Rough figures, taken from calculations and perturbed at random.

We report the approximate r²SCAN+rVV10 with HSE06 band edges conduction offset (film less substrate) for orthorhombic copper antimony disulfide (001)/monoclinic strontium metaniobate (011) as -1.76 eV.
For cubic magnesium selenide (100)/tetragonal bismuth oxyfluoride (001), we find the approximate r²SCAN+rVV10 with HSE06 band edges conduction offset (film less substrate) to be about 1.87 eV.
If approximate r²SCAN+rVV10 with HSE06 band edges is used for cubic germanium(100)/tetragonal BST50(110) [perovskite (100)], the resulting conduction offset (film less substrate) is 0.60 eV.
The short answer is that the approximate r²SCAN+rVV10 with HSE06 band edges conduction offset (film less substrate) for rhombohedral Bi$_{2}$Te$_{2}$Se(0001)/trigonal titanium disulfide (0001) is about -0.20 eV.
System: trigonal CaZn$_{2}$As$_{2}$(0001)/monoclinic HZO(001) [ferroelectric hafnia (100)]; functional: approximate r²SCAN+rVV10 with HSE06 band edges; conduction offset (film less substrate): 0.05 eV.
